Ca3MgW2O9 (calcium magnesium tungsten oxide) (P-1)
functional: ML-r2SCAN+U
enthalpy of formation: -2.86 eV/atom

RaCoAsO6 (C2)
functional: ML-r2SCAN+U
enthalpy of formation: -1.67 eV/atom

Ni12Pt2Ge7 (nickel platinum germanide) (P-6)
functional: ML-r2SCAN
enthalpy of formation: -0.25 eV/atom

Li2YTbSe4 (lithium yttrium terbium selenide) (P2/m)
functional: ML-r2SCAN+rVV10
enthalpy of formation: -1.96 eV/atom

ordered Zn0.5Cd0.5At2 (P-4m2)
functional: ML-r2SCAN+rVV10
enthalpy of formation: -0.45 eV/atom

K2TeI6 (R-3)
functional: ML-r2SCAN+rVV10
enthalpy of formation: -0.83 eV/atom

LiYbAlF6 (lithium ytterbium aluminum fluoride) (P-31c)
functional: ML-r2SCAN
enthalpy of formation: -3.75 eV/atom

Ba5Bi3Ru3O18 (Pmma)
functional: ML-r2SCAN
enthalpy of formation: -1.89 eV/atom

Y2GaTe (Cmcm)
functional: ML-r2SCAN
enthalpy of formation: -1.20 eV/atom

Cs3Mn2H2F5 (Immm)
functional: ML-r2SCAN+rVV10
enthalpy of formation: -2.22 eV/atom

C12H16N2O12 (I41/acd)
functional: ML-r2SCAN+rVV10
enthalpy of formation: -0.64 eV/atom

Pt2SiAs (P21/m)
functional: ML-r2SCAN
enthalpy of formation: -0.47 eV/atom

BaNpSc2O7 (barium neptunium scandium oxide) (Pnma)
functional: ML-r2SCAN+rVV10
enthalpy of formation: -3.55 eV/atom

Na3MgHP2O8 (P-1)
functional: ML-r2SCAN
enthalpy of formation: -2.45 eV/atom

Mg2HfIr2Ag (P-3m1)
functional: ML-r2SCAN
enthalpy of formation: -0.54 eV/atom

SrAuInGa2 intermetallic (Imm2)
functional: ML-r2SCAN
enthalpy of formation: -0.56 eV/atom